Learned estimates of DFT results for real and hypothetical materials.

ML-r2SCAN run on ScZr4Co5 (space group P4/mmm), (103) surface finished: work function = 3.70 eV
ML-r2SCAN+rVV10 run on La5Pd4S (space group Immm), (114) surface finished: work function = 2.85 eV
ML-r2SCAN run on cubic PdMgP(110) (space group #216) finished: work function = 4.37 eV
ML-r2SCAN run on hexagonal In3Ti(20-21) (space group #194) finished: work function = 4.21 eV
ML-r2SCAN run on orthorhombic Sn3Sr7N2(041) (space group #64) finished: work function = 2.61 eV
ML-r2SCAN run on orthorhombic Y3Si(112) (space group #63) finished: work function = 3.18 eV
ML-r2SCAN run on orthorhombic Zn3Y2(001) (space group #63) finished: work function = 3.46 eV
ML-r2SCAN run on monoclinic Ti3C2(100) (space group #12) finished: work function = 3.92 eV
ML-r2SCAN+rVV10 run on trigonal Sn8Cu7Cs(0001) (space group #164) finished: work function = 2.04 eV
ML-r2SCAN+rVV10 run on monoclinic AuSr2Sb2(11-2) (space group #12) finished: work function = 3.55 eV
ML-r2SCAN run on orthorhombic IrBi3(031) (space group #62) finished: work function = 4.02 eV
ML-r2SCAN run on monoclinic Zn2Au6Ge(010) (space group #12) finished: work function = 4.77 eV
ML-r2SCAN+rVV10 run on cubic TlYb3C(310) (space group #221) finished: work function = 3.08 eV
ML-r2SCAN run on monoclinic GaIr2(021) (space group #6) finished: work function = 5.02 eV
ML-r2SCAN run on monoclinic In2TiY2(11-2) (space group #12) finished: work function = 3.79 eV
ML-r2SCAN run on tetragonal Ga3Pu5(310) (space group #140) finished: work function = 3.17 eV